Approximate values: calculated results with some random noise added.

Next is the vacancy-vacancy pair (V_Ge–V_Ge) in germanium (Ge) (remark: v_Ge–v_Ge(0) may not be converged), where approximate HSE06 puts the pairing energy for neutral defects (> 0 is attractive) at about 1.85 eV.
Approximate HSE06 | Au migration by the interstitial mechanism in GaN (P63mc, wurtzite, charge +1) | migration barrier within the (0 0 1) plane | about 0.74 eV
With the approximate r2SCAN functional, the ε(4+/0) − Ev for the B-Al pair (B_C–Al_Si) in 4H-silicon carbide works out to about -0.72 eV.
In approximate HSE06 with spin–orbit coupling, the barrier height for electrons going from In₀.₆₂₅Al₀.₃₇₅As₀.₅P₀.₅ to In₀.₈₇₅Al₀.₁₂₅As₀.₃₇₅P₀.₆₂₅ associated with the In₀.₆₂₅Al₀.₃₇₅As₀.₅P₀.₅–In₀.₈₇₅Al₀.₁₂₅As₀.₃₇₅P₀.₆₂₅ heterointerface on InP(001) is about -0.3 eV.
